Machine-learning estimates, not calculations

Task: estimate the ML-r2SCAN+rVV10 result for Pb(111) on top of BeO(10−10) (remark: this method failed a lab check: a work of adhesion's change between two substrates).
Answer: work of separation (WoS) 0.4 J/m2

Q: What does ML-r2SCAN+rVV10 give for a film of Fm-3m TiN(100) on F-43m AlP(100) (remark: this method failed a lab check: work of separation)?
A: The work of interfacial separation is 1.25 J/m2.

Q: What does ML-r2SCAN+rVV10 give for C2/m Nb2Se(100) on P213 OsSi(110) (remark: this method failed a lab check: work of separation)?
A: The work of interfacial separation is 2.49 J/m2.

Q: What does ML-r2SCAN+rVV10 give for a film of Im-3m Mo(110) on R-3m NaInSe2(10-14) (remark: this method failed a lab check: work of separation)?
A: The work of interfacial separation is 2.03 J/m2.

Task: estimate the ML-r2SCAN+rVV10 result for a film of Pm-3m LaZn(110) on Pnma CoB(210).
Answer: work of interfacial separation 3.2 J/m2

Task: estimate the ML-r2SCAN+rVV10 result for a film of Fd-3m YRh2(100) on P-3m1 Sb2Te(0001).
Answer: work of interfacial separation 2.52 J/m2

Task: estimate the ML-r2SCAN+rVV10 result for a film of P6_3/mcm Zr5Si3(0001) on P6_422 TaSi2(0001).
Answer: work of interfacial separation 3.85 J/m2

Q: What does ML-r2SCAN+rVV10 give for a film of Pm-3m TmIn3(100) on Pnnm CaBr2(010) (remark: this method failed a lab check: work of separation)?
A: The work of interfacial separation is 0.46 J/m2.

Q: What does ML-r2SCAN+rVV10 give for a film of Fm-3m NbN(100) on Pm-3m NbO(110)?
A: The work of interfacial separation is 1.79 J/m2.

Task: estimate the ML-r2SCAN+rVV10 result for a film of Fd-3m LaPt2(110) on P6_3/mmc LiO(11-20) (remark: this method failed a lab check: work of separation).
Answer: work of interfacial separation 3.68 J/m2

Q: What does ML-r2SCAN+rVV10 give for Fm-3m MgS(100) on Fm-3m Rb2TeCl6(100)?
A: The work of interfacial separation is 0.19 J/m2.

Q: What does ML-r2SCAN+rVV10 give for a film of Pm-3m NdCd(100) on P6_3mc PbI2(0001) (remark: this method failed a lab check: work of separation)?
A: The work of interfacial separation is 1.08 J/m2.

Q: What does ML-r2SCAN+rVV10 give for a film of C2/m Nb6C5(021) on Im-3m Fe(110)?
A: The work of interfacial separation is 3.17 J/m2.

Task: estimate the ML-r2SCAN+rVV10 result for a film of C2 Ni5Ge3(100) on Pnnm Pd2B(110).
Answer: work of interfacial separation 3.16 J/m2

Q: What does ML-r2SCAN+rVV10 give for P21/c La2Si2O7(001) on I-42m Cu2ZnGeSe4(001)?
A: The work of interfacial separation is 0.69 J/m2.

Task: estimate the ML-r2SCAN+rVV10 result for Ce(001) on top of W2C(101) (remark: this method has passed no lab check, and failed one on pairs that react).
Answer: work of separation (WoS) 4.05 J/m2

Q: What does ML-r2SCAN+rVV10 give for a film of Pm-3m TiIr3(110) on I4/mmm Bi2O2Se(101) (remark: this method failed a lab check: work of separation)?
A: The work of interfacial separation is 2.44 J/m2.

Q: What does ML-r2SCAN+rVV10 give for a film of Ibam Ba2ZnAs2(010) on R-3m KLaTe2(10-14)?
A: The work of interfacial separation is 0.71 J/m2.

Q: What does ML-r2SCAN+rVV10 give for a film of P6_3/mmc Be(0001) on Pnma PtGe(001)?
A: The work of interfacial separation is 2.17 J/m2.

Task: estimate the ML-r2SCAN+rVV10 result for a film of P6_3/m Nb3Se4(10-10) on Fd-3m Ge(110) (remark: this method failed a lab check: work of separation).
Answer: work of interfacial separation 1.44 J/m2

Task: estimate the ML-r2SCAN+rVV10 result for Re(0001) on top of Si-terminated Ti3SiC2(0001) (remark: this method has passed no lab check, and failed one on pairs that react).
Answer: work of separation (WoS) 4.56 J/m2

Q: What does ML-r2SCAN+rVV10 give for RuAl(110) on top of Ru-terminated RuSi(111) (remark: this method has passed no lab check, and failed one on pairs that react)?
A: The work of separation (WoS) is 3.77 J/m2.

Task: estimate the ML-r2SCAN+rVV10 result for a film of P-3m1 Ag2BaS2(0001) on Pnma SrCO3(101).
Answer: work of interfacial separation 0.47 J/m2

Task: estimate the ML-r2SCAN+rVV10 result for a film of R-3m MgAl2Se4(0001) on F-43m AlP(110).
Answer: work of interfacial separation 0.17 J/m2